Surrogate-model predictions

{"formula": "beta-Ga2O3", "case": "B on Ga's site next to Fe on Ga's site", "xc": "ML-predicted HSE06", "binding energy (attraction positive) for B_Ga(0) + Fe_Ga(-1) → B_Ga–Fe_Ga(-1) [eV]": 0.18}
{"formula": "4H-SiC", "case": "Cu_i defect and the P_Si substitutional defect on neighbouring sites", "xc": "ML-HSE06", "binding energy for all-neutral constituents [eV]": 1.35}
{"formula": "wurtzite GaN", "case": "single Mo atom replacing Ga next to one N atom in an interstitial position", "xc": "estimated HSE06", "complex binding energy, Mo_Ga(0) + N_i(0) → Mo_Ga–N_i(0) [eV]": 1.98}
{"formula": "silicon", "case": "interstitial Ni in the first coordination shell of S at a site normally held by Si", "xc": "ML-estimated HSE06", "binding energy (positive if they attract) (S_Si(0) + Ni_i(0) → S_Si–Ni_i(0)) [eV]": 0.43}
{"formula": "monoclinic ZrO2", "case": "O vacancy with S occupying one O site as its nearest neighbour", "xc": "surrogate HSE06", "binding energy (positive if they attract) (Fermi level at the host's own trapped hole's level) [eV]": -1.49}
{"formula": "α-Al2O3", "case": "first-neighbour pair formed by the Li-on-Al substitution and a vacancy left by a missing Al atom", "xc": "surrogate HSE06", "fixed-charge binding energy for Li_Al(+1) + v_Al(+2) → Li_Al–v_Al(+3) [eV]": 0.45}